Surrogate-model predictions

estimated r2SCAN+rVV10 gives B1 HoAs(100) on top of orthorhombic InS(010) (remark: this method failed a lab check: work of separation) an interfacial work of separation of 0.69 J/m2.
estimated r2SCAN+rVV10 predicts that CrB-type TaB(010) on top of orthorhombic ScAlN₂(010) [wurtzite (10-10)] (remark: this method failed a lab check: work of separation) has an interfacial work of separation of 2.88 J/m2.
estimated r2SCAN+rVV10 predicts that pyrochlore Bi₂Ru₂O₇(111) on top of t-ZrO₂(101) (remark: this method failed a lab check: work of separation) has an interfacial work of separation of 2.26 J/m2.
estimated r2SCAN+rVV10 predicts that La(001) on N-ended Ta2N(0001) (ε-Fe2N structure) (remark: this method has passed no lab check, and failed one on pairs that react) has an interfacial work of separation of 3.03 J/m2.